Every entry in this file is a machine-learned estimate of what the listed functional would return, not a calculated or measured result. Some random noise has been added.

The full dissociation energy (cost of separating the cluster into a vacancy and individual dopants, all neutral) for a vacancy with three Mg and one Te on neighbouring lattice sites in silicon, according to ML-HSE06, is 7.5 eV.
Modelling a vacant site bordered by three Ge and one Zn in substitutional positions in Si (remark: all defects neutral) with ML-HSE06, one finds that the cumulative binding energy is 3.6 eV.
The binding energy (neutral pair relative to its separate neutral parts, positive if bound) that ML-HSE06 assigns to a pair of adjacent defects in SiGe, ordered as zinc blende (the real alloy is random) comprising Sn at a site normally held by Si and a single Sc atom replacing Ge is about 0.1 eV.
For a substitutional Mo atom with the Nb_i defect as its nearest neighbour in Si, the association energy (energy released on pairing, with all species neutral) expected from ML-HSE06 is about 2.7 eV.
Note that the ML-HSE06 neutral binding energy (referenced to the two isolated neutral defects, positive if pairing is favoured) for a defect pair in germanium with Ru at an interstitial site next to the Pd interstitial is 1.07 eV.
For reference, the ML-HSE06 pair binding strength (energy by which the neutral pair lies below its separate neutral constituents) for the nearest-neighbour configuration of Ba on the Ge sublattice and the Na_i defect in SiGe, ordered as zinc blende (the real alloy is random) is 2.1 eV.
The neutral complex binding energy for Nb on the Si sublattice and vanadium on a host lattice site side by side in Si, according to ML-HSE06, is 2.3 eV.
Note on the 1NN complex of one Fe atom in an interstitial position with a single Pt interstitial in SiGe: neutral binding energy (referenced to the two isolated neutral defects, positive if pairing is favoured) with ML-HSE06 is 1.2 eV.
ML-HSE06 predicts the trapping energy (energy released when the neutral cluster binds one more neutral interstitial) for the Ni interstitial trapped by the CV complex in Ge (Fd-3m) to be 3.75 eV.
Going by ML-HSE06, the pair binding energy (energy of the isolated neutral defects minus that of the neutral pair) for SiGe, ordered as zinc blende (the real alloy is random) with one Ni atom in an interstitial position sitting right next to the Pt_i defect should be about 0.7 eV.
ML-HSE06 | germanium containing the H interstitial attached to a cluster of two N substituted next to a vacancy | incremental binding energy (separate cluster and interstitial minus the combined complex, all neutral) | 2.4 eV
ML-HSE06 | a pair of adjacent defects in germanium comprising an interstitial C atom and one Mo atom in an interstitial position | pair binding energy (neutral charge states, negative if unbound) | about 2.28 eV
